Properties predicted by machine learning for materials that may not exist (not simulated directly)

1. PtRh2Co8 [C2/m, No. 12]: ML-r²SCAN shear modulus 91 GPa
2. TaRu(110)/t-HfO2(001) interface, fit 2: ML-r²SCAN+rVV10 with HSE06 band edges (remark: this method failed a lab check) barrier height Φ_Bn 1.55 eV
3. Ru2Ba3O9 [C2/c, No. 15]: ML-r²SCAN, quasi-harmonic to first order r²SCAN orientation-averaged coefficient of linear thermal expansion at 300 K 15.5 10⁻⁶/K
4. AuPd6CuFe2Hf4(121) surface [Immm, No. 71]: ML-r²SCAN surface formation energy 1.86 J/m^2
5. crystalline TcNb/ZrO2 interface: ML-r²SCAN (remark: a learned potential made the glass) ideal work of separation with unrelaxed surfaces 3.13 J/m^2
6. BiBe7 [Fm-3m, No. 225]: ML-r²SCAN shear modulus 25.8 GPa
7. Ba2CsIO6 [R-3, No. 148]: ML-r²SCAN estimated band gap 3.57 eV
8. Pr4Ce2P5 [Cmmm, No. 65]: ML-r²SCAN (remark: 4f levels left out) estimated band gap 0.00 eV
9. MgFe3Ge2O8 [R-3m]: ML-HSE06 estimated band gap 1.96 eV
10. I41/amd TiO2(112) on Pca21 Bi2MoO6(100): ML-r²SCAN+rVV10 with HSE06 band edges valence band discontinuity ΔE_v (positive if higher in the film) -0.16 eV
11. Co3Sc2Na2 [I4/mmm, No. 139]: ML-r²SCAN+rVV10 B_0 31.2 GPa
12. InPt4Mn2Sb(01-15) surface [R-3m, No. 166]: ML-r²SCAN surface formation energy 1.00 J/m^2
13. stannite-type CdCu2GeTe4(101) surface, from the bulk band edges: ML-HSE06 valence band maximum below the vacuum level 5.24 eV
14. HfAg4S4 [I-42m, No. 121]: ML-r²SCAN hole eff. mass 1.59 m_e
15. PtZrSb(101) surface [P4/nmm, No. 129]: ML-r²SCAN+rVV10 WF 4.35 eV
16. Ba2FeO3Br [P4/nmm], at 300 K: ML-r²SCAN κ_L (isotopically pure) 3.4 W/m·K